TlScPd6O8 [Cm] by ML-r2SCAN => mean phonon frequency 329 cm-1
SrPtS3 [Cmcm] by ML-r2SCAN => mean phonon frequency 212 cm-1
orthorhombic RhGeTe [Pbca] by ML-r2SCAN+rVV10 => mean phonon frequency 169 cm-1
rhombohedral ZrRh [R-3m] by ML-r2SCAN => mean phonon frequency 138 cm-1
monoclinic Li6Ti2O7 [C2/c] by ML-r2SCAN => mean phonon frequency 404 cm-1
orthorhombic Ho2SnO4S [Pbcm] by ML-r2SCAN => mean phonon frequency 306 cm-1
monoclinic KSmP2S6 [P2_1] by ML-r2SCAN+rVV10 => mean phonon frequency 249 cm-1
orthorhombic WB2 [Pmmn] by ML-r2SCAN => mean phonon frequency 490 cm-1
Ba4Ca2Pd6F3 [C2/c] by ML-r2SCAN => mean phonon frequency 125 cm-1
tetragonal Ca4SbAsTe [I-4m2] by ML-r2SCAN => mean phonon frequency 136 cm-1
rhombohedral CsCuF6 [R-3] by ML-r2SCAN => mean phonon frequency 276 cm-1
monoclinic Ba2InGe [P2_1/m] by ML-r2SCAN => mean phonon frequency 85 cm-1
orthorhombic KCaVO4 [Cmcm] by ML-r2SCAN => mean phonon frequency 346 cm-1
monoclinic SiAsP [P2_1] by ML-r2SCAN+rVV10 => mean phonon frequency 271 cm-1
triclinic K4Ta4CdP2N12 [P-1] by ML-r2SCAN => mean phonon frequency 393 cm-1
rhombohedral Na6TeO6 [R-3] by ML-r2SCAN => mean phonon frequency 305 cm-1
cubic Na4Fe2N [Fd-3m] by ML-r2SCAN => mean phonon frequency 192 cm-1
Rb2FeSi3O9 [P-1] by ML-r2SCAN+U => mean phonon frequency 435 cm-1
cubic K2MnF6 by ML-r2SCAN+U => mean phonon frequency 270 cm-1
tetragonal CdMgAsF [P4/nmm] by ML-r2SCAN => mean phonon frequency 177 cm-1
monoclinic Sr3(SeO4)(TeO3)2 [P2_1] by ML-r2SCAN => mean phonon frequency 324 cm-1
triclinic Pd7S8 [P-1] by ML-r2SCAN => mean phonon frequency 225 cm-1
monoclinic ZrSiO3 [C2/c] by ML-r2SCAN+U => mean phonon frequency 430 cm-1
trigonal PaCuSbO6 [P-31c] by ML-r2SCAN => mean phonon frequency 345 cm-1
orthorhombic K3RbCo4Ni8O24 [C222_1] by ML-r2SCAN+U => mean phonon frequency 411 cm-1
orthorhombic FeGaO3 [Pna2_1] by ML-r2SCAN+U => mean phonon frequency 374 cm-1
SrMg(SO4)2 [C2/m] by ML-r2SCAN => mean phonon frequency 499 cm-1
rhombohedral Hf2TiBiSbO10 [R-3] by ML-r2SCAN => mean phonon frequency 351 cm-1
cubic BiN [F-43m] by ML-r2SCAN => mean phonon frequency 245 cm-1
orthorhombic Rb4SbMo2AsSe12 [Pnma] by ML-r2SCAN+rVV10 => mean phonon frequency 128 cm-1
ErNiO3 [Pnma] by ML-r2SCAN+U => mean phonon frequency 342 cm-1
monoclinic Cs2NbHgBi4Se9S [Cc] by ML-r2SCAN+rVV10 => mean phonon frequency 109 cm-1